Machine-learning estimates, not calculations

Q: What does estimated r2SCAN+rVV10 give for P-3m1 BaMg2Sb2(0001) on Pm-3m BaZrO3(110)?
A: The work of separation is 1 J/m².

Q: What does estimated r2SCAN+rVV10 give for Pm-3m HoHg(100) on Pnma SrNbO3(010)?
A: The work of separation is 2.71 J/m².